Machine-learning estimates, not calculations

Task: estimate the ML-estimated HSE06 result for an interstitial F atom paired with one Lu atom in place of a host Hf atom at nearest-neighbour distance in HfO2 (Pca21) (remark: shallow levels aren't counted).
Answer: ε(0/-1) measured down from the conduction band edge 4.99 eV

Task: estimate the ML-predicted HSE06 result for calcium substituting for aluminum paired with a nitrogen atom at an interstitial site in wurtzite AlN (remark: shallow levels aren't counted).
Answer: depth of the +2/+1 level below the CBM 4.55 eV